Values estimated by a neural network for possibly hypothetical materials (not calculations)

[ML-r2SCAN+rVV10] Ni3CoO6 (P-1): shear modulus μ = 99 GPa
[ML-BEEF-vdW, on RPBE's structures] Pb2NbAl (P63/mmc), (0001) facet: CH3 adsorption energy (BEEF-vdW) = 0.90 eV
[ML-r2SCAN with HSE06's shift] melt-quenched amorphous Te17.7Si15.7O66.7 (remark: a learned potential made the glass; this method failed a lab check): estimated Tauc band gap = 3.76 eV
[ML-hybrid DFT (HSE06)] RbScS2 (R-3m): ion-clamped dielectric constant = 4.83
[ML-DFT (r2SCAN)] Mg2ZnN2 (I4/mmm), (101) facet, from the bulk band edges: IP = 3.58 eV
[ML-hybrid DFT (HSE06)] ScCrAsO6 (C2/m): ion-clamped dielectric constant = 5.00
[ML-DFT (r2SCAN)] Er3Mg2Ni3Ir (Pmm2): bulk elastic modulus = 92 GPa
[ML-DFT (r2SCAN)] Pr2Mn2O3Te2 (I4/mmm), at 300 K: κ_lat without phonon-isotope scattering = 2.33 W/(m K)
[ML-DFT (r2SCAN)] LiPaUO6 (C2/m): bulk elastic modulus = 123 GPa
[ML-DFT (r2SCAN)] Zr2B5 (P21/c): plasma energy = 3.71 eV
[an ML model of the study of adsorption in HSE06+D4 (starting from r2SCAN's structures)] Zr3Pd4Sn4 (Immm), (150) facet: HSE06+D4 adsorption energy of hydrogen = -0.63 eV
[ML-DFT (r2SCAN)] ordered CuI0.75Br0.25 (I-42m): high-frequency dielectric constant ε_∞ (r2SCAN) = 5.78